Estimated by a model fitted to DFT

Crystal & Space group & Case & Method & Migration barrier [eV] \\
\hline
Al2O3 & R-3c & Ni_i(+3), corundum & estimated r2SCAN & 3.4 \\